a-SiO$_{2}$ covered by RuSb by ML-r2SCAN meta-GGA (remark: a learned potential made the glass; this method failed a lab check) → effective work function 4.5 eV
Ca$_{2}$Si$_{7}$O$_{16}$ (R$\bar{3}$), Ca vacancy hopping, ion charge: 2, path: the easiest by ML-HSE06 on a learned potential's paths → migration barrier 1.8 eV
Ba$_{4}$KAuO$_{6}$ (Cmcm), vacant K site ($\mathrm{Va_{K}}$) by ML-DD-RSH-CAM (remark: further charges may be stable) → transition level above valence band (0/-1) 1.2 eV
VNi$_{2}$ (Immm) by ML-r2SCAN meta-GGA → estimated band gap 0.0 eV
Si3N4 (P63/m), P on N's site by ML-r2SCAN with HSE06 band edges (remark: further charges may be stable) → transition level above valence band (+1/0) 1.0 eV
Ag alloyed with Ba (T = 600 K) by ML-r2SCAN meta-GGA → free energy of segregation to grain boundaries -1.4 eV
Ag$_{2}$Al$_{2}$Te$_{3}$S (C2), C at the Te position ($\mathrm{C_{Te}}$) by ML-DD-RSH-CAM (remark: further charges may be stable) → transition level above valence band (0/-1) 0.3 eV
Fm-3m Au(111) on P-3m1 ZrS2(0001) by ML-r2SCAN+rVV10 with HSE06 band edges (remark: this method failed a lab check) → electron barrier 0.3 eV
Ca7LaRh14Se2F43 (I-42d) by ML-r2SCAN+rVV10 → hole mass 15 m_e
Si$_{0.88}$La$_{0.12}$O$_{1.94}$ glass by ML-r2SCAN with HSE06's shift (remark: a learned potential made the glass; this method failed a lab check) → estimated Tauc gap 6.7 eV
YScGeO$_{5}$ (C2/c) by ML-r2SCAN meta-GGA → shear modulus 57 GPa
a-Sm$_{0.6}$B$_{0.4}$O$_{1.09}$N$_{0.27}$–GaN interface by ML-r2SCAN with hybrid band edges (remark: a learned potential made the glass; this method failed a lab check; 4f levels left out) → electron barrier 1.9 eV